Task: estimate the ML-r²SCAN result for amorphous P53Bi29Zr18 oxide (remark: a learned potential made the glass).
Answer: static dielectric constant 13.0

Q: What does ML-r²SCAN give for a-(Bi₂O₃)₀.₄₁₆(Nb₂O₅)₀.₁₈₄(SnO₂)₀.₂₈₈(HfO₂)₀.₁₁₂ (remark: a learned potential made the glass)?
A: The static dielectric constant is 24.9.

Task: estimate the ML-r²SCAN result for a-(HfO₂)₀.₅₁₇(ZrO₂)₀.₃₃₃(Al₂O₃)₀.₁₄₉ (remark: a learned potential made the glass).
Answer: static dielectric constant 18.0

Task: estimate the ML-r²SCAN result for amorphous Ta75Hf25 oxide (remark: a learned potential made the glass).
Answer: static dielectric constant 18.3

Q: What does ML-r²SCAN give for a-Mg₂₂Ag₁₄Te₅₄Se₁₀ (remark: a learned potential made the glass)?
A: The static dielectric constant is 22.7.

Q: What does ML-r²SCAN give for a-(Ta₂O₅)₀.₃₃₃(SiO₂)₀.₄₈(TiO₂)₀.₁₈₇ (remark: a learned potential made the glass)?
A: The static dielectric constant is 11.5.

Q: What does ML-r²SCAN give for a-B₀.₇₉Ca₀.₁₃Ti₀.₀₈O₀.₅₆₂N₀.₆₀₉ (remark: a learned potential made the glass)?
A: The static dielectric constant is 7.47.

Task: estimate the ML-r²SCAN result for a-(WO₃)₀.₈₆₄(Bi₂O₃)₀.₁₃₆ (remark: a learned potential made the glass).
Answer: static dielectric constant 14.1

Q: What does ML-r²SCAN give for amorphous Ta55Si24Nb21 oxide (remark: a learned potential made the glass)?
A: The static dielectric constant is 14.1.

Task: estimate the ML-r²SCAN result for a-(ZrO₂)₀.₈₆(MgO)₀.₁₄ (remark: a learned potential made the glass).
Answer: static dielectric constant 22.9

Task: estimate the ML-r²SCAN result for a-(HfO₂)₀.₄₈(Ta₂O₅)₀.₁₇(TiO₂)₀.₃₀₄(SiO₂)₀.₀₄₇ (remark: a learned potential made the glass).
Answer: static dielectric constant 19.6

Task: estimate the ML-r²SCAN result for a-Si₀.₈₁B₀.₁Ti₀.₀₉O₁.₁₈₇N₀.₅₀₉ (remark: a learned potential made the glass).
Answer: static dielectric constant 5.84

Task: estimate the ML-r²SCAN result for a-(Ta₂O₅)₀.₄₇(La₂O₃)₀.₃₆(Nb₂O₅)₀.₁₇ (remark: a learned potential made the glass).
Answer: static dielectric constant 20.6

Q: What does ML-r²SCAN give for a-(HfO₂)₀.₇₁₈(Y₂O₃)₀.₂₈₂ (remark: a learned potential made the glass)?
A: The static dielectric constant is 19.3.

Task: estimate the ML-r²SCAN result for a-(Al₂O₃)₀.₄₈₁(TiO₂)₀.₂₈₁(SiO₂)₀.₂₃₇ (remark: a learned potential made the glass).
Answer: static dielectric constant 9.8

Task: estimate the ML-r²SCAN result for amorphous Sb44Ge30Te17In9 (remark: a learned potential made the glass).
Answer: static dielectric constant 37.1

Task: estimate the ML-r²SCAN result for amorphous As60Ge15Te22Se3 (remark: a learned potential made the glass).
Answer: static dielectric constant 18.7

Task: estimate the ML-r²SCAN result for a-(ZrO₂)₀.₅(MgO)₀.₄₅₈(La₂O₃)₀.₀₄₂ (remark: a learned potential made the glass).
Answer: static dielectric constant 19.1

Task: estimate the ML-r²SCAN result for amorphous As13In6Se81 (remark: a learned potential made the glass).
Answer: static dielectric constant 11.2

Task: estimate the ML-r²SCAN result for a-(La₂O₃)₀.₃₇₇(ZrO₂)₀.₅₅₁(Ta₂O₅)₀.₀₇₂ (remark: a learned potential made the glass).
Answer: static dielectric constant 24.5

Q: What does ML-r²SCAN give for amorphous B70Sc30 oxide (remark: a learned potential made the glass)?
A: The static dielectric constant is 7.6.

Task: estimate the ML-r²SCAN result for a-Ni₁₂In₈Te₂₀Se₆₀ (remark: a learned potential made the glass).
Answer: static dielectric constant 19.0

Q: What does ML-r²SCAN give for a-(TiO₂)₀.₄₃₆(Bi₂O₃)₀.₁₆₇(GeO₂)₀.₂₈₂(Ta₂O₅)₀.₁₁₅ (remark: a learned potential made the glass)?
A: The static dielectric constant is 20.7.

Q: What does ML-r²SCAN give for a-(ZrO₂)₀.₆₁₁(WO₃)₀.₂₇₈(In₂O₃)₀.₁₁₁ (remark: a learned potential made the glass)?
A: The static dielectric constant is 18.4.